Estimates from a network trained on simulations for materials that may not exist (not calculations):

Sc4C3(110) [I-43d]/ZrO2(001) [P42/nmc] | ML-r2SCAN+rVV10 with HSE06 band edges | valence band lineup (Sc4C3 measured from ZrO2): 4.7 eV
Ca3Ta3Mo3N5 (P4bm), (111)-oriented surface | ML-r2SCAN+rVV10 | work function φ: 3.3 eV
NaMgI3 (I-4m2) | ML-r2SCAN and r2SCAN+rVV10 | static dielectric constant κ: 7
Rb2NaAlF6 (Fm-3m) | ML-r²SCAN | effective mass of holes: 10 mₑ
CsKSb2S4 (C2) | ML-G0W0 with spin-orbit coupling | estimated Eg: 2.9 eV
Li2TiIn (Fm-3m) | ML-r2SCAN+rVV10 | modulus of elasticity in shear: 35 GPa
KTaO3/LaScO3 heterojunction, strained to BaSnO3 (001) | an ML model of a dielectric-dependent hybrid + spin-orbit coupling (remark: this method failed a lab check) | valence band lineup (KTaO3 measured from LaScO3): 0.1 eV
Ba6Sr4Np2Sn9O34 (Pmn21) | ML-r²SCAN | effective mass of holes: 10 mₑ
crystalline MoOs/Al2O3 interface, with 4.5 O/nm² at the interface | ML-r²SCAN (remark: a learned potential made the glass) | W_sep (unrelaxed): 2.0 J/m²
amorphous nickel-nitrogen-hydrogen (83 at.% Ni, 5 at.% N and 12 at.% H, mass density 2.151 g cm⁻³) | ML-r2SCAN+rVV10 (remark: a learned potential made the glass) | Young's modulus: 135 GPa
fcc gold, dilute limit of Ir doping | ML-r²SCAN | ΔH_sol (elemental solute reference): 1.3 eV
amorphous ZrSiO4 on monolayer MoTe2 | ML-r2SCAN with hybrid band edges (remark: a learned potential made the glass; this method failed a lab check) | conduction band offset (CBO, ZrSiO4 relative to MoTe2): 1.6 eV